Estimates for ideal, clean interfaces

crystal, functional, remark, interfacial work of separation [J m-2]
film of orthorhombic SrSn(111) on tetragonal Ca4As2O(001), ML-estimated r2SCAN+rVV10, this method failed a lab check: work of separation, 0.63
film of monoclinic YTaO4(001) on orthorhombic SrCaSi(001), ML-estimated r2SCAN+rVV10, -, 0.99
film of tetragonal TaMoN(001) on cubic CdTe(100), ML-estimated r2SCAN+rVV10, this method failed a lab check: work of separation, 0.65
film of cubic CoSi2(111) on C15 MgCu2(111), ML-estimated r2SCAN+rVV10, -, 2.98
R-3m TlErS2(0001) on R3m InSe(0001), ML-estimated r2SCAN+rVV10, -, 0.19
R-3m Ti5Al2C3(0001) on I4/mmm Ba2HfS4(001), ML-estimated r2SCAN+rVV10, this method failed a lab check: work of separation, 1.65
film of hexagonal NbN(10-11) on cubic Ir(111), ML-estimated r2SCAN+rVV10, -, 4.8
film of hexagonal BaAg5(11-21) on cubic Nb3Sn(110), ML-estimated r2SCAN+rVV10, -, 2.34
film of NaTl-type LiGa(111) on hexagonal Hf(0001), ML-estimated r2SCAN+rVV10, -, 2.08
film of tetragonal Zr2Si(101) on L12 VRh3(110), ML-estimated r2SCAN+rVV10, -, 4.77
film of tetragonal YSi2(001) on orthorhombic V3B4(001), ML-estimated r2SCAN+rVV10, -, 3.96
film of cubic ZrB12(100) on orthorhombic NiGe(001), ML-estimated r2SCAN+rVV10, -, 2.73
film of orthorhombic Ca2Si(011) on half-Heusler LiAlGe(110), ML-estimated r2SCAN+rVV10, -, 1.09
Ce(111) on MgWO4(010) (wolframite structure), ML-estimated r2SCAN+rVV10, this method failed a lab check: a work of adhesion's change between two substrates, 1.68
Pm-3m RuAl(110) on P42/mnm GeO2(110), ML-estimated r2SCAN+rVV10, this method failed a lab check: work of separation, 1.44
film of SiO2(001) [I-42d] on cubic HfO2(110), ML-estimated r2SCAN+rVV10, -, 2.85
film of hexagonal La(0001) on rhombohedral CdCl2(0001), ML-estimated r2SCAN+rVV10, this method failed a lab check: work of separation, 0.85
film of trigonal Ge2Sb2Te5(0001) on orthorhombic GeS(100), ML-estimated r2SCAN+rVV10, -, 0.32
film of B2 ErMg(110) on trigonal IrGe4(10-11), ML-estimated r2SCAN+rVV10, -, 2.74
film of cubic Ir(111) on B2 HoRh(111), ML-estimated r2SCAN+rVV10, -, 4.17
film of orthorhombic Nb3B4(001) on cubic V3Sn(100), ML-estimated r2SCAN+rVV10, -, 4.46
film of cubic Ir3Ge7(100) on cubic ZnS(100), ML-estimated r2SCAN+rVV10, this method failed a lab check: work of separation, 1.07
film of tetragonal CuAu(001) on cubic AlAs(110), ML-estimated r2SCAN+rVV10, this method failed a lab check: work of separation, 1.89
film of orthorhombic LaCrO3(001) on cubic AlP(110), ML-estimated r2SCAN+rVV10, -, 2.16